Estimates, from a fitted model

For each compound: ML-estimated formation enthalpy [eV/atom]; ML-estimated Debye temperature [K]
Ca5Si2O5: -2.67, 550
HgClO4: -0.27, 180
WI5: -0.15, 100
Ge0.6Y0.4O1.91: -2.73, 490
Ni12As4Se13 (I-43m, No. 217): -0.35, 260
GaSmS3 (Pnma, No. 62): -1.65, 300
AlPN2 (I-42d, No. 122): -0.92, 830
RhLuS3: -1.36, 300
PbBr4: -0.56, 100
Ce3P4: -1.47, 300
BiPd5: -0.20, 210
La2CeGa4Si2Ni: -0.75, 300
TaCl2: -1.27, 190
NaH2OCl: -1.46, 330
CuPH3O5: -1.55, 430
Co3N (tricobalt nitride) (Pnma, No. 62): 0.03, 430
MnSn3: -0.06, 230
IrCe (Pm-3m, No. 221): -0.81, 160
LuGd: -0.12, 180
AlNa (Cmcm, No. 63): -0.05, 330